Estimates from a network trained on simulations.

crystal  symmetry  system  method  remark  result
HfCo4In  No. 216  -  ML-r²SCAN  -  predicted bandgap energy 0.00 eV
amorphous lanthanum aluminum zirconium oxynitride (La0.4Al0.35Zr0.25O0.429N0.797)  -  -  ML-r²SCAN  a learned potential made the glass  static dielectric constant 22.9
Zr6SiNi6SbP2  No. 123  -  ML-r²SCAN  -  heat of formation -0.88 eV/atom
CdSnAsP  No. 24  Sn antisite on the Cd site (Sn_Cd)  ML-r2SCAN+rVV10 with HSE06 band edges  further charges may be stable  charge-state transition level (+/0) referenced to the VBM 0.73 eV